Surrogate-model predictions for real and hypothetical materials (not simulated directly).

formula & space group & method & hole-polaron binding energy Eb [meV] \\
\hline
AgCd2GaTe4 & I-42m & ML-r²SCAN+rVV10 and r²SCAN & 9.0 \\
PdGeS3 & No. 36 & ML-r²SCAN+rVV10 and r²SCAN & 12.5 \\
Lu4Mg5WO14 & No. 2 & ML-r²SCAN & 353 \\
Ba3SiO & No. 74 & ML-r²SCAN & 13.5 \\